These calculated values have been blurred a little, so none is exact

## YOF in R-3m, No. 166, migration of the ruthenium interstitial, rhombohedral, charge state +2
approximate HSE06 results
remark: r2SCAN's barrier changed by +0.42 eV from the smaller supercell to the larger, so it may not be converged in the cell's size; In r2SCAN the search met a form with two or more host atoms on other elements' sites, 3.0 eV under the path's top; If the spin changes on the way, to 2 unpaired electrons, the barrier in r2SCAN could be as low as 4.18 eV; If the spin changes on the way, to 2 unpaired electrons, the barrier in HSE06 could be as low as 4.18 eV
migration energy in the (0 0 1) plane: 4.2 eV

## GaN, O_N–B_Ga
approximate HSE06 results
binding energy for p-type limit, E_F = E_v (> 0 is attractive): 0.62 eV

## alpha-quartz SiO2, Sn_Si–P_Si
approximate HSE06 results
binding energy for neutral pair from neutral constituents (> 0 is attractive): 2.07 eV

## alpha-Al2O3 in R-3c, C on O's site next to Ge on Al's site
approximate HSE06 results
(+/0) defect level above the top of the valence band: 2.99 eV